# Learned estimates of DFT results for materials that may not exist (not first-principles results)

When ZnCo<sub>3</sub> (#194) is calculated with ML-PBEsol, the phonon-limited resistivity at 300 K is 7.8 μΩ cm.